Mg on Cu's site in Cu3NbTe4 in P-43m was studied in ML-hybrid DFT (HSE06) (remark: further charges may be stable), where its (+1/0) thermodynamic transition level above the valence band edge equals 1.03 eV.
Within ML-DFT (r2SCAN), the (11-22) face of Pt3Fe6C in P6_3/mcm, #193 is found to have an electron work function of 4.61 eV.
Within ML-hybrid DFT (HSE06), RuLaBaO6 in P-31c, #163 is found to have an estimated bandgap of 1.10 eV.
Within ML-DFT (r2SCAN), Cu3NiHf2 in P2_1/m, #11 is found to have an estimated bandgap of 0.00 eV.
Ga16Ge4Te7S21 in Pc, #7 was studied in ML-r2SCAN+rVV10, where its average electron effective mass equals 0.80 m0.
The (110) face of Hf3Pr2Si4 in P4_12_12, #92 was studied in ML-r2SCAN+rVV10, where its E_surf equals 1.80 J m-2.
Within ML-DFT (r2SCAN), the (331) face of Ca3Gd in Pm-3m, #221 is found to have an E_surf of 0.61 J m-2.
Within ML-DFT (r2SCAN), In4GeTe4 in R-3m, #166 is found to have a bulk modulus B0 of 20.1 GPa.
Within ML-G0W0 with spin-orbit coupling, Ca2SrGeI2 in C2, #5 is found to have an estimated bandgap of 1.49 eV.
Within ML-HSE06 with spin–orbit coupling, an Al0.6875Ga0.3125As0.1875P0.8125/GaP heterostructure, strained to Al0.875Ga0.125P (110) (remark: this method failed a lab check) is found to have a valence band offset of the first layer with respect to the second layer of -0.25 eV.
YGe3 in Cmcm, #63 was studied in ML-DFT (r2SCAN), where its bulk modulus B0 equals 80 GPa.
Within ML-r2SCAN+rVV10, the (001) face of Mg3GeTe4 in I-42m, #121 is found to have an E_surf of 0.40 J m-2.
Within ML-r2SCAN+rVV10, an AlInP2(100) [zincblende (110)]/Gd2BiO2(103) stack (remark: this method failed a lab check) is found to have an interfacial work of separation of 1.11 J m-2.
IrBiO4 in C2/c, #15 was studied in ML-PBEsol+U (remark: without LO-TO splitting), where its highest-frequency Γ mode without LO–TO splitting equals 689 cm-1.
Zn4Pd3 in R-3m, #166 was studied in ML-DFT (r2SCAN), where its G equals 36.5 GPa.
CuIrYGe2 in I-4m2, #119 was studied in ML-DFT (r2SCAN), where its ħω_p equals 4.49 eV.
The (113) face of PtVTi2C in P4/mmm, #123 was studied in ML-DFT (r2SCAN), where its N adsorption energy (r2SCAN) equals -2.54 eV.
Within an ML model of a dielectric-dependent hybrid with spin–orbit coupling, a KTa0.5Sb0.5O3/BaHf0.25Ti0.75O3 heterostructure, strained to NdGaO3 (001) (remark: this method failed a lab check) is found to have a valence band offset of the first layer with respect to the second layer of -0.75 eV.
A pair of La_Tb and Tb_La antisite defects in Tb3LaO6 in Ia-3, #206 (charge: 0) was studied in ML-DFT (r2SCAN), where its antisite pair formation energy (nearby sites) equals -0.11 eV.
a film of AuGa2 on Si(110), with Sr segregation was studied in ML-DFT (r2SCAN), where its interfacial energy γ equals 0.52 J m-2.
a Ba2ZnBi2(010)/SrV2O6(100) stack was studied in ML-r2SCAN+rVV10 (remark: this method failed a lab check), where its interfacial work of separation equals 0.90 J m-2.
Within ML-r2SCAN+U, the (-111) surface of Co2V3W(PO4)6 in P1 is found to have an E_vac − E_VBM of 5.80 eV.
Within ML-DFT (r2SCAN), Pt and Si on each other's sites in ScPt2Si2 in P4/nmm (charge: 0) is found to have an antisite pair formation energy (nearby sites) of 1.35 eV.
an In0.25Al0.75Sb/In0.5Al0.5P heterostructure, strained to GaP (110) was studied in ML-HSE06 with spin–orbit coupling (remark: this method failed a lab check), where its conduction band offset of the second layer with respect to the first layer equals 0.43 eV.
Within ML-r2SCAN+rVV10 with HSE06 band edges, a CoGe(100)/MgO(100) Schottky contact (remark: this method failed a lab check) is found to have a Schottky barrier height for electrons of 3.45 eV.
Within an ML model of a dielectric-dependent hybrid with spin–orbit coupling, a β-Al0.75In0.5Ga0.75O3/β-Ga2O3 heterostructure, strained to β-Al0.25Ga1.75O3 (−201) (remark: this method failed a lab check) is found to have a valence band offset of the first layer with respect to the second layer of 0.32 eV.
Within ML-DFT (r2SCAN), Te solute in Co at 550 K is found to have a ΔG_seg at grain boundaries of -0.86 eV.
S solute in Pt at 750 K was studied in ML-DFT (r2SCAN), where its ΔG_seg at grain boundaries equals -1.17 eV.
Within ML-hybrid DFT (HSE06), RuLa2Ba4SbO12 in C2/m, #12 is found to have an ε_inf of 4.43.
Within ML-r2SCAN+rVV10, Rb3NaCu2P2 in Pm is found to have a valence-band hole effective mass of 2.13 m0.
The (10-13) face of CuNb3B2S2 in P3m1, #156 was studied in ML-DFT (r2SCAN), where its E_surf equals 1.63 J m-2.
Within ML-hybrid DFT (HSE06), CaAl3GaRhAu3 in Imma is found to have an estimated bandgap of 0.00 eV.